Al2 Au2 Pr1 in P4/nmm, #129; ML-DFT (r2SCAN); ρλ along the worst axis: 21.9 ×10⁻¹⁶ Ω m²
Hf3Au2Ga4 in P3m1; ML-DFT (r2SCAN); ρλ along the worst axis: 52 ×10⁻¹⁶ Ω m²
YPd2Ga2 in P4/mbm; ML-DFT (r2SCAN); ρλ along the worst axis: 18.5 ×10⁻¹⁶ Ω m²
Au3 Bi6 Ca1 Mg3 in P1, #1; ML-DFT (r2SCAN); ρλ along the worst axis: 52 ×10⁻¹⁶ Ω m²
Cu2Au6In in P42/mnm; ML-DFT (r2SCAN); ρλ along the worst axis: 12.0 ×10⁻¹⁶ Ω m²
Sc2CoPd in P4/mmm; ML-DFT (r2SCAN); ρλ along the worst axis: 14.8 ×10⁻¹⁶ Ω m²
Ca2 Pd9 Sr1 in R-3m, #166; ML-DFT (r2SCAN); ρλ along the worst axis: 26.6 ×10⁻¹⁶ Ω m²
In3 La3 Ni2 Si1 in Imm2, #44; ML-DFT (r2SCAN); ρλ along the worst axis: 37.4 ×10⁻¹⁶ Ω m²
Ca2 Ga4 Pd5 in Fmmm, #69; ML-DFT (r2SCAN); ρλ along the worst axis: 32.2 ×10⁻¹⁶ Ω m²
La5CuAl2 in I4/mcm; ML-DFT (r2SCAN); ρλ along the worst axis: 31.8 ×10⁻¹⁶ Ω m²
In12P2Ir3O21 in P4mm; ML-DFT (r2SCAN); ρλ along the worst axis: 444 ×10⁻¹⁶ Ω m²
Ga5 Ru1 U1 in P4/mmm, #123; ML-DFT (r2SCAN); ρλ along the worst axis: 29.7 ×10⁻¹⁶ Ω m²